1. monoclinic Al2Cu2Se3Te (C2, No. 5): ML-r2SCAN shear modulus 30 GPa
2. Sr2Nb2O7 (I-4): ML-r2SCAN shear modulus 48 GPa
3. Sr4Co3Cu2Ni3Ge4 (Pnma): ML-r2SCAN shear modulus 35 GPa
4. monoclinic Be6GeSb12Si2Sn3 (Cc, No. 9): ML-r2SCAN shear modulus 39 GPa
5. monoclinic AlCr2V6 (C2/m, No. 12): ML-r2SCAN shear modulus 66 GPa
6. monoclinic Nb5Ta6 (C2/m, No. 12): ML-PBEsol shear modulus 51 GPa
7. monoclinic Cl2ILu (C2/m, No. 12): ML-r2SCAN+D4 shear modulus 6 GPa
8. Ba2AgAu2 (C2/m): ML-r2SCAN shear modulus 15 GPa
9. tetragonal AgBaGa6 (P4/mmm, No. 123): ML-r2SCAN shear modulus 30 GPa
10. LaAl (P-1): ML-r2SCAN+rVV10 shear modulus 28 GPa
11. hexagonal BaNb3Ta (P6/mmm, No. 191): ML-r2SCAN shear modulus 23 GPa
12. tetragonal NNd2Sn (P4/nmm, No. 129): ML-r2SCAN+rVV10 shear modulus 29 GPa
13. Ba2MgAl2 (C2/m): ML-r2SCAN shear modulus 14 GPa
14. W3Mo2O15 (Pnna): ML-r2SCAN+U shear modulus 44 GPa
15. tetragonal Nb4TiZn (P4/mmm, No. 123): ML-r2SCAN shear modulus 38 GPa
16. YHf6ZrSb2O11 (F-43m): ML-r2SCAN shear modulus 76 GPa